# Estimates from a network trained on simulations for known or invented materials (not calculations)

[ML-DFT-r2SCAN] tetragonal YZrIn (P4/nmm): perceptual lightness L* = 76
[ML-DFT-r2SCAN] tetragonal WAuIr2 (P4/mbm): perceptual lightness L* = 82
[ML-DFT-r2SCAN] monoclinic YPd8P2 (C2/m): perceptual lightness L* = 79
[ML-DFT-r2SCAN] trigonal Sr4Mg3Ga8Bi8O (P-3m1): perceptual lightness L* = 76
[ML-DFT-r2SCAN] MgPd2Zn (P4/mmm): perceptual lightness L* = 81
[ML-DFT-r2SCAN] S2Pt4CuFe3 (P-4m2): perceptual lightness L* = 79
[ML-DFT-r2SCAN] hexagonal TiVInC (P-6m2): perceptual lightness L* = 76
[ML-DFT-r2SCAN] orthorhombic Ti2CuN (Cmcm): perceptual lightness L* = 78